Predictions of a model fitted to DFT for materials that may not exist (not calculations)

ML-r2SCAN meta-GGA gives amorphous AlTiB (atomic ratio Al:Ti:B = 63:17:20) (remark: a learned potential made the glass) a formation energy of -0.12 eV atom⁻¹.
ML-r2SCAN meta-GGA gives a pair of Ge_Cd and Cd_Ge antisite defects in Cd5Ge6Si4Sr10Te35 (space group Cm) (charge: 0) a site-exchange energy for two neighboring atoms of 0.45 eV.
ML-r2SCAN meta-GGA predicts that Zr3Au in contact with O-terminated diamond(001) has an interface energy E_int of -5.45 J/m^2.
ML-r2SCAN meta-GGA gives Yb3Si5 in contact with AlGaN2(10-10) an interface energy E_int of 0.98 J/m^2.
ML-r2SCAN meta-GGA predicts that AgCaN (space group C2/c) has a Drude plasma frequency of 1.34 eV.
ML-r2SCAN meta-GGA predicts that Ba2BSbO6 (space group I4/m) has an αV/3 at room temperature of 10.8 ppm/K.
ML-r2SCAN+rVV10 gives amorphous Al–Nb–O (28.7 at.% Al, 8.1 at.% Nb and 63.2 at.% O) (remark: a learned potential made the glass) a Young's modulus of elasticity of 142 GPa.
ML-r2SCAN+rVV10 with HSE06 band edges predicts that LaGaO3(120) covered by W(110) has an n-type Schottky barrier of 1.99 eV.
ML-r2SCAN+rVV10 with HSE06 band edges gives CaTiO3(001) covered by Na(110) an n-type Schottky barrier of -0.09 eV.
ML-r2SCAN+rVV10 gives CrF2Se6 (space group C2/m) a me* of 0.65 m_0.
ML-r2SCAN meta-GGA gives CoMnRbSi10Y5 (space group P-4m2) a Drude plasma frequency of 2.51 eV.
ML-r2SCAN meta-GGA predicts that vanadium in titanium at 850 K has a free energy of grain boundary segregation of -0.24 eV.